Machine-learning estimates, not calculations

Calculations on a Cr_{i}-C_{i} pair in elemental silicon with ML-HSE06 hybrid DFT yield a binding energy E_b for C_{i}^{-} + Cr_{i}^{+} → (C_{i}–Cr_{i})^{0} (positive = bound) of 2.08 eV. With ML-estimated HSE06 hybrid DFT, we obtain for a C_{i}-Fe_{Zn} pair in zinc monoxide a binding energy E_b for Fe_{Zn}^{0} + C_{i}^{+} → (Fe_{Zn}–C_{i})^{+} (positive = bound) of 0.68 eV. With estimated HSE06 hybrid DFT, we obtain for In on Mg's site next to N on O's site in MgO [Fm-3m] a binding energy E_b for n-type limit, E_F = E_c (positive = bound) of 0.56 eV. With surrogate HSE06 hybrid DFT, we obtain for C on Zr's site next to Sr on Zr's site in monoclinic ZrO2 [P21/c] a binding energy E_b for C_{Zr}^{0} + Sr_{Zr}^{0} → (C_{Zr}–Sr_{Zr})^{0} (positive = bound) of 1.91 eV. With ML-estimated HSE06 hybrid DFT, we obtain for W on Al's site next to a vacancy of N in wurtzite AlN [P63mc] a binding energy E_b for W_{Al}^{0} + v_{N}^{0} → (W_{Al}–v_{N})^{0} (positive = bound) of 2.65 eV. With surrogate HSE06 hybrid DFT, we obtain for an interstitial F atom complexed with B on the Cu site in cuprite Cu2O a binding energy E_b for neutral defects (positive = bound) of 2.13 eV. Calculations on a complex of vanadium at an interstitial site and W-site Na in tungstenite (tungsten(IV) sulfide) [P6_3/mmc] with surrogate HSE06 hybrid DFT yield a binding energy E_b for Na_{W}^{2-} + vanadium_{i}^{2+} → (Na_{W}–vanadium_{i})^{0} (positive = bound) of 2.56 eV. Calculations on interstitial F next to interstitial Ga in wurtzite GaN [P63mc] with ML-predicted HSE06 hybrid DFT yield a binding energy E_b for n-type limit, E_F = E_c (positive = bound) of 1.11 eV. With estimated HSE06 hybrid DFT, we obtain for a Be_{i}-Na_{Ga} pair in monoclinic gallium sesquioxide a binding energy E_b for Na_{Ga}^{2-} + Be_{i}^{2+} → (Na_{Ga}–Be_{i})^{0} (positive = bound) of 2.35 eV. With ML-HSE06 hybrid DFT, we obtain for a v_{C}-P_{Si} pair in 3C-carborundum a binding energy E_b for neutral defects (positive = bound) of 1.38 eV. Calculations on a Fe_{i}-C_{i} pair in gallium monoarsenide with ML-HSE06 hybrid DFT yield a binding energy E_b for C_{i}^{0} + Fe_{i}^{0} → (C_{i}–Fe_{i})^{0} (positive = bound) of 0.96 eV. With ML-estimated HSE06 hybrid DFT, we obtain for a Li_{Y}-As_{Y} pair in C-type yttrium sesquioxide a binding energy E_b for E_F = E_v + E_g/2 (positive = bound) of 1.23 eV. With ML-predicted HSE06 hybrid DFT, we obtain for a F_{i}-Se_{Si} pair in zinc blende SiGe (ordered alloy structure) a binding energy E_b for Se_{Si}^{0} + F_{i}^{-} → (Se_{Si}–F_{i})^{-} (positive = bound) of 0.37 eV. With ML-estimated HSE06 hybrid DFT, we obtain for a F_{i}-S_{O} pair in quartz (silicon(IV) oxide) [P3_221] a binding energy E_b for n-type limit, E_F = E_c (positive = bound) of 0.57 eV. Calculations on a v_{Sn}-Be_{Sn} pair in romarchite (tin(II) oxide) with ML-estimated HSE06 hybrid DFT yield a binding energy E_b for neutral defects (positive = bound) of 0.46 eV. With surrogate HSE06 hybrid DFT, we obtain for a Li_{i}-S_{P} pair in gallium monophosphide a binding energy E_b for S_{P}^{+} + Li_{i}^{+} + 2 e⁻ → (S_{P}–Li_{i})^{0} (positive = bound) of -0.09 eV. With surrogate HSE06 hybrid DFT, we obtain for a Mg_{W}-Ca_{W} pair in 2H-tungsten(IV) selenide a binding energy E_b for Ca_{W}^{-} + Mg_{W}^{2-} → (Ca_{W}–Mg_{W})^{3-} (positive = bound) of 0.33 eV. Calculations on a Mo_{Al}-K_{Al} pair in sapphire (aluminum(III) oxide) with ML-HSE06 hybrid DFT yield a binding energy E_b for K_{Al}^{-} + Mo_{Al}^{3+} → (K_{Al}–Mo_{Al})^{2+} (positive = bound) of 1.83 eV. Calculations on Zn on Ga's site next to interstitial O in InGaZnO4 [P2/m] (an ordered alloy) with ML-predicted HSE06 hybrid DFT yield a binding energy E_b for Zn_{Ga}^{0} + O_{i}^{+} → (Zn_{Ga}–O_{i})^{+} (positive = bound) of 0.47 eV. Calculations on a C_{i}-Ba_{Hf} pair in monoclinic hafnium(IV) oxide [P2_1/c] with estimated HSE06 hybrid DFT yield a binding energy E_b for Ba_{Hf}^{0} + C_{i}^{4+} → (Ba_{Hf}–C_{i})^{4+} (positive = bound) of 0.68 eV. With ML-estimated HSE06 hybrid DFT, we obtain for a Sn_{Si}-B_{Si} pair in beta-trisilicon tetranitride [P6_3/m] a binding energy E_b for B_{Si}^{-} + Sn_{Si}^{0} → (B_{Si}–Sn_{Si})^{-} (positive = bound) of 0.23 eV. Calculations on Re on Zn's site next to interstitial Cl in ZnTe [F-43m] with ML-predicted HSE06 hybrid DFT yield a binding energy E_b for Re_{Zn}^{+} + Cl_{i}^{-} → (Re_{Zn}–Cl_{i})^{0} (positive = bound) of 0.68 eV. Calculations on Bi on Ge's site next to interstitial C in diamond-cubic Ge [Fd-3m] with ML-HSE06 hybrid DFT yield a binding energy E_b for Bi_{Ge}^{+} + C_{i}^{-} → (Bi_{Ge}–C_{i})^{0} (positive = bound) of 0.61 eV. Calculations on a F_{i}-As_{In} pair in indium monophosphide with ML-estimated HSE06 hybrid DFT yield a binding energy E_b for As_{In}^{+} + F_{i}^{-} → (As_{In}–F_{i})^{0} (positive = bound) of 0.52 eV. Calculations on a Fe_{i}-Te_{O} pair in hafnium(IV) silicate [I4_1/amd] with estimated HSE06 hybrid DFT yield a binding energy E_b for n-type limit, E_F = E_c (positive = bound) of -0.02 eV. Calculations on a Sr_{i}-Zn_{Ti} pair in antiferrodistortive strontium titanium trioxide with ML-HSE06 hybrid DFT yield a binding energy E_b for E_F = E_v + E_g/2 (positive = bound) of 0.57 eV. Calculations on a Fe_{i}-Ba_{Zr} pair in hafnium zirconate [Pc] (ordered alloy structure) with ML-estimated HSE06 hybrid DFT yield a binding energy E_b for neutral defects (positive = bound) of 4.26 eV. Calculations on a Nb_{Si}-Al_{Si} pair in sinoite (disilicon dinitride oxide) with ML-predicted HSE06 hybrid DFT yield a binding energy E_b for n-type limit, E_F = E_c (positive = bound) of -0.58 eV. With ML-predicted HSE06 hybrid DFT, we obtain for interstitial Fe next to interstitial H in rutile GeO2 [P42/mnm] a binding energy E_b for Fe_{i}^{0} + H_{i}^{+} → (Fe_{i}–H_{i})^{+} (positive = bound) of 0.59 eV. With ML-HSE06 hybrid DFT, we obtain for a Li_{Sn}-Ba_{Sn} pair in rutile tin(IV) oxide [P4_2/mnm] a binding energy E_b for n-type limit, E_F = E_c (positive = bound) of -1.5 eV. Calculations on As on La's site next to interstitial N in hexagonal La2O3 [P-3m1] with surrogate HSE06 hybrid DFT yield a binding energy E_b for E_F = E_v + E_g/2 (positive = bound) of 1.25 eV. Calculations on a v_{F}-S_{F} pair in calcium difluoride [Fm-3m] with ML-HSE06 hybrid DFT yield a binding energy E_b for S_{F}^{3+} + v_{F}^{+} → (S_{F}–v_{F})^{4+} (positive = bound) of -0.64 eV.